Every entry in this file is a machine-learned estimate of what the listed functional would return, not a calculated or measured result. Some random noise has been added.

Density functional theory with surrogate r²SCAN+rVV10 puts the relaxed adhesion energy (work per area to split the interface, minimized over which surface keeps the impurity) for an overlayer of Au(111) on C49-structured TiSi2(111) with B at 8.7 atoms per nm² at the buried interface (remark: this method has passed no lab check, and failed one on pairs that react) at 1.6 J/m^2.
In this work, the work of separation (relaxed, with the impurity staying on whichever surface gives the lower energy) for TiN(001) on Si-terminated V3Si(111) with O at 0.08 monolayer coverage where the two meet (remark: this method has passed no lab check, and failed one on pairs that react) at the surrogate r²SCAN+rVV10 level is 1.8 J/m^2.
When AgMg(110) bonded to W2B(101) with 4.1 atoms/nm² of S in between (remark: not checked against measurements) is treated with surrogate r²SCAN, the work of separation (relaxed separated slabs minus the joined interface, per unit area, with the impurity on its preferred side) is 1.3 J/m^2.
Entry for an interface holding a sheet density of 1.0e15 O atoms per cm² between Ni(111) and β-gallia-structured Al2O3(100) (remark: this method failed a lab check: a work of adhesion's change between two substrates): surrogate r²SCAN+rVV10 relaxed work of separation = 0.79 J/m^2.
The surrogate r²SCAN+rVV10 result for the interfacial work of separation (both surfaces relaxed, impurity retained by the one that binds it more strongly) of the Pb(111)/MgO(110) interface with a sheet density of 8.7e14 O atoms per cm² (remark: this method failed a lab check: a work of adhesion's change between two substrates) is about 0.8 J/m^2.
Surrogate r²SCAN+rVV10 relaxed work of separation for an overlayer of Pd(111) on MoO2(100) with Mn at 2/3 monolayer coverage at the buried interface (remark: this method has passed no lab check, and failed one on pairs that react): about 2.7 J/m^2.
Based on surrogate r²SCAN, the relaxed adhesion energy (work per area to split the interface, minimized over which surface keeps the impurity) for TaN-terminated Ta2N(11-21) covered first with 9.8 N atoms per square nanometre and then with Ag(111) (remark: not checked against measurements) is estimated at 0.7 J/m^2.
